Learned estimates of DFT results for possibly hypothetical materials (not simulated directly).

La3NOS2 [Pc, #7]; ML-DFT-PBEsol; predicted band gap 1.77 eV
Ag3RbSc2Te5 [Cmcm, #63]; ML-DFT-r2SCAN; shear modulus 18.3 GPa